Surrogate-model predictions

crystal	theory	remark	W_sep [J m-2]
cubic RbH(110) covered by hexagonal NbSi2(0001)	ML-estimated r2SCAN+rVV10	this method failed a lab check: work of separation	1.06
C2/m TaTe2(20-1) on P63mc ZnO(0001)A	ML-estimated r2SCAN+rVV10	this method failed a lab check: work of separation	0.71
cubic PbS(110) covered by rhombohedral KSmS2(10-14)	ML-estimated r2SCAN+rVV10	-	0.55
trigonal Nd2O2Se(0001) covered by orthorhombic Cs2Se3(110)	ML-estimated r2SCAN+rVV10	-	0.49
Pnnm CuSe2(010) on Fm-3m KCl(100)	ML-estimated r2SCAN+rVV10	this method failed a lab check: work of separation	0.22
cubic CdSe(111)A covered by hexagonal AuSn(0001)	ML-estimated r2SCAN+rVV10	this method failed a lab check: work of separation	1.18
W(110) on SiC(11−20) (4H structure)	ML-estimated r2SCAN+rVV10	this method failed its lab check	4.27
hexagonal Pt2Ge(10-10) covered by orthorhombic IrSi(011)	ML-estimated r2SCAN+rVV10	-	2.97
cubic TbZn(100) covered by cubic Co(100)	ML-estimated r2SCAN+rVV10	-	3.98
hexagonal Nb2GaC(0001) covered by tetragonal Sn(101)	ML-estimated r2SCAN+rVV10	-	3.37
orthorhombic InS(010) covered by cubic Xe(110)	ML-estimated r2SCAN+rVV10	-	0.16
tetragonal Ba3TiS5(001) covered by tetragonal TiAl3(001)	ML-estimated r2SCAN+rVV10	this method failed a lab check: work of separation	1.14
tetragonal CuBS2(101) covered by cubic Mo3Ge(100)	ML-estimated r2SCAN+rVV10	this method failed a lab check: work of separation	2.41
cubic GaSb(110) covered by cubic BeSe(110)	ML-estimated r2SCAN+rVV10	-	0.21
P63/mmc Zr(0001) on I4/mcm Hf2Ge(101)	ML-estimated r2SCAN+rVV10	-	3.44
orthorhombic ZrGeTe4(010) covered by cubic Ta(100)	ML-estimated r2SCAN+rVV10	this method failed a lab check: work of separation	2.53